film of a-DyTaO4 on GaN by ML-r2SCAN with hybrid band edges (remark: a learned potential made the glass; this method failed a lab check; 4f levels left out) → CBO (DyTaO4 relative to GaN) 1.61 eV
film of a-Nb0.7Zr0.3O2.35 on GaAs by ML-r2SCAN with hybrid band edges (remark: a learned potential made the glass; this method failed a lab check) → CBO (Nb0.7Zr0.3O2.35 relative to GaAs) 0.74 eV
film of a-Sm0.9La0.1O1.09N0.27 on 4H-SiC by ML-r2SCAN with hybrid band edges (remark: a learned potential made the glass; this method failed a lab check; 4f levels left out) → CBO (Sm0.9La0.1O1.09N0.27 relative to 4H-SiC) -0.34 eV
amorphous Si0.7Ca0.3O1.7 on Ge7Sn by ML-r2SCAN with hybrid band edges (remark: a learned potential made the glass; this method failed a lab check) → CBO (Si0.7Ca0.3O1.7 relative to Ge7Sn) 4.06 eV
film of a-Zr0.6Y0.4O1.1P0.47 on GaN by ML-r2SCAN with hybrid band edges (remark: a learned potential made the glass; this method failed a lab check) → CBO (Zr0.6Y0.4O1.1P0.47 relative to GaN) 0.86 eV
amorphous Ge0.6Zr0.4O2 on GaSb by ML-r2SCAN with hybrid band edges (remark: a learned potential made the glass; this method failed a lab check) → CBO (Ge0.6Zr0.4O2 relative to GaSb) 1.58 eV
amorphous Y0.7B0.3O1.5 on GaN by ML-r2SCAN with hybrid band edges (remark: a learned potential made the glass; this method failed a lab check) → CBO (Y0.7B0.3O1.5 relative to GaN) 2.13 eV
amorphous Si0.8Al0.2O1.38N0.35 on SiGe by ML-r2SCAN with hybrid band edges (remark: a learned potential made the glass; this method failed a lab check) → CBO (Si0.8Al0.2O1.38N0.35 relative to SiGe) 3.06 eV
film of a-V0.9B0.1O2.4 on SiGe by ML-r2SCAN with hybrid band edges (remark: a learned potential made the glass; this method failed a lab check) → CBO (V0.9B0.1O2.4 relative to SiGe) 0.44 eV
film of a-Y0.7Ba0.3O1.16N0.13 on 4H-SiC by ML-r2SCAN with hybrid band edges (remark: a learned potential made the glass; this method failed a lab check) → CBO (Y0.7Ba0.3O1.16N0.13 relative to 4H-SiC) -0.19 eV
film of a-Zn0.9Si0.1O1.1 on MoS2 monolayer by ML-r2SCAN with hybrid band edges (remark: a learned potential made the glass; this method failed a lab check) → CBO (Zn0.9Si0.1O1.1 relative to MoS2) 0.81 eV
film of a-Sc2O3 on GaAs by ML-r2SCAN with hybrid band edges (remark: a learned potential made the glass; this method failed a lab check) → CBO (Sc2O3 relative to GaAs) 1.92 eV
amorphous Be0.7Ge0.3O1.3 on GaN by ML-r2SCAN with hybrid band edges (remark: a learned potential made the glass; this method failed a lab check) → CBO (Be0.7Ge0.3O1.3 relative to GaN) 2.01 eV
film of a-SiO2 on SiGe by ML-r2SCAN with hybrid band edges, after melting in r2SCAN (remark: this method failed a lab check) → CBO (SiO2 relative to SiGe) 3.63 eV
film of a-Ti2Tb2O7 on MoS2 monolayer by ML-r2SCAN with hybrid band edges (remark: a learned potential made the glass; this method failed a lab check; 4f levels left out) → CBO (Ti2Tb2O7 relative to MoS2) 2.16 eV
amorphous Ga0.5Zr0.5O1.5N0.17 on 4H-SiC by ML-r2SCAN with hybrid band edges (remark: a learned potential made the glass; this method failed a lab check) → CBO (Ga0.5Zr0.5O1.5N0.17 relative to 4H-SiC) 0.15 eV
film of a-Y2O3 on InGaSb2 by ML-r2SCAN with hybrid band edges (remark: a learned potential made the glass; this method failed a lab check) → CBO (Y2O3 relative to InGaSb2) 2.63 eV
film of a-Sc0.9In0.1O1.29N0.14 on GaN by ML-r2SCAN with hybrid band edges (remark: a learned potential made the glass; this method failed a lab check) → CBO (Sc0.9In0.1O1.29N0.14 relative to GaN) 1.14 eV
film of a-Y0.6Dy0.4O1.29N0.14 on WSe2 monolayer by ML-r2SCAN with hybrid band edges (remark: a learned potential made the glass; this method failed a lab check; 4f levels left out) → CBO (Y0.6Dy0.4O1.29N0.14 relative to WSe2) 2.63 eV
film of a-Nb0.6Mg0.4O1.9 on GaN by ML-r2SCAN with hybrid band edges (remark: a learned potential made the glass; this method failed a lab check) → CBO (Nb0.6Mg0.4O1.9 relative to GaN) 1.09 eV
film of a-Sm2O3 on WS2 monolayer by ML-r2SCAN with hybrid band edges (remark: a learned potential made the glass; this method failed a lab check; 4f levels left out) → CBO (Sm2O3 relative to WS2) 2.87 eV
amorphous Zr0.7P0.3O1.85 on 4H-SiC by ML-r2SCAN with hybrid band edges (remark: a learned potential made the glass; this method failed a lab check) → CBO (Zr0.7P0.3O1.85 relative to 4H-SiC) 1.12 eV
film of a-Sm0.7Sc0.3O1.5 on 4H-SiC by ML-r2SCAN with hybrid band edges (remark: a learned potential made the glass; this method failed a lab check; 4f levels left out) → CBO (Sm0.7Sc0.3O1.5 relative to 4H-SiC) -0.05 eV
film of a-BeHfO3 on Si3Ge by ML-r2SCAN with hybrid band edges (remark: a learned potential made the glass; this method failed a lab check) → CBO (BeHfO3 relative to Si3Ge) 2.21 eV
amorphous Y0.9Ba0.1O1.45 on GaN by ML-r2SCAN with hybrid band edges (remark: a learned potential made the glass; this method failed a lab check) → CBO (Y0.9Ba0.1O1.45 relative to GaN) 1.42 eV
film of a-ErTaO4 on MoS2 monolayer by ML-r2SCAN with hybrid band edges (remark: a learned potential made the glass; this method failed a lab check; 4f levels left out) → CBO (ErTaO4 relative to MoS2) 2.17 eV
film of a-La0.6Sm0.4O1.5 on Si by ML-r2SCAN with hybrid band edges, after melting in r2SCAN (remark: this method failed a lab check; 4f levels left out) → CBO (La0.6Sm0.4O1.5 relative to Si) 1.67 eV
film of a-Hf0.9Ga0.1O1.67N0.19 on GaN by ML-r2SCAN with hybrid band edges (remark: a learned potential made the glass; this method failed a lab check) → CBO (Hf0.9Ga0.1O1.67N0.19 relative to GaN) 1.58 eV
film of a-GaAlO3 on GaN by ML-r2SCAN with hybrid band edges (remark: a learned potential made the glass; this method failed a lab check) → CBO (GaAlO3 relative to GaN) 1.29 eV
film of a-Sm0.6Ge0.4O1.7 on GaN by ML-r2SCAN with hybrid band edges (remark: a learned potential made the glass; this method failed a lab check; 4f levels left out) → CBO (Sm0.6Ge0.4O1.7 relative to GaN) 1.43 eV
film of a-HoYO3 on GaAs by ML-r2SCAN with hybrid band edges (remark: a learned potential made the glass; this method failed a lab check; 4f levels left out) → CBO (HoYO3 relative to GaAs) 1.75 eV
film of a-Tm2Si2O7 on 4H-SiC by ML-r2SCAN with hybrid band edges (remark: a learned potential made the glass; this method failed a lab check; 4f levels left out) → CBO (Tm2Si2O7 relative to 4H-SiC) 1.57 eV